| Formula | Space group | System | Theory | Adsorption energy of H by RPBE [eV] |
|---|---|---|---|---|
| Mn7AuO2 | P4/mmm, no. 123 | (001) facet | ML-RPBE | -0.11 |